Estimates, from a fitted model

For each compound: ML-estimated band gap [eV]; ML-estimated thermal conductivity λ [W/(m K)]
cubic NbAs0.75P0.25Ru1.05 (F-43m, cubic), 0.71, 7.9
O18H42Bi2Br9N3, 3.43, 0.8
CdRb4I6, 4.11, 0.44
Mn0.3Zn0.7O, 2.98, 7.6
BaS0.2Se1.8, 1.81, 0.9
Ge0.8Pb0.2S, 1.38, 0.71
ZnGeSb3As5, 0.70, 1.7
Si4Ni0.06Ru0.94P4, 1.85, 10
Ta2K3OSe11, 1.74, 0.67
EuCs3Ge2Br10, 2.18, 0.40
V2Zn2O6.65Se0.35, 2.23, 2.1
Zn0.99Cd0.01S, 3.63, 14
Cd0.5Ca0.5F2, 7.94, 2.8
Rb2PbCl5.8Br0.2, 2.91, 0.61
cubic IrCs2I6 (Fm-3m, cubic), 1.45, 0.57
CdKAs, 0.43, 2.5
NdSm0.94Lu0.06O3, 4.89, 1.8
Ag1.99Na0.01Bi2SiSe6, 1.00, 0.33
Ag0.9209Cu0.0801In4.386S8.613, 1.51, 2.0
GeS1.26Te0.74, 1.94, 2.2
CuGaS1.2Se0.8, 2.11, 3.6
Cs0.97I3Rb0.03, 1.73, 0.35
NaYbP1.9I0.1S6, 1.86, 1.3
Ba4HfP4, 1.13, 1.1
Pb0.4Sn0.7Se0.3Te0.6, 0.21, 0.66
orthorhombic HgCdGeO4 (Ama2, orthorhombic), 2.81, 2.2
Tl3NaSn3O8, 3.03, 1.9
CsBr0.44I0.56O3, 4.36, 0.68
CaZrO0.19Se2.81, 1.45, 1.1
Cs0.02Rb0.98Zn2BBr2O3, 5.95, 1.9
BaAl2S4, 5.01, 2.0
SbS3Fe, 0.85, 2.1